Estimates, from a fitted model

Each compound, then its ML-estimated C11 [GPa]
Mn2.43Fe0.47Ca0.12Al1.881Ga0.099Si3O12 = 305
In0.1Sn1.9Ru3Ta2 = 333
Os0.94Cr0.06 = 689
Mn0.36Fe0.64 = 177
SbSe3Tl3 [R3m, #160] = 30.7
Mo0.55Nb0.45Te2 = 107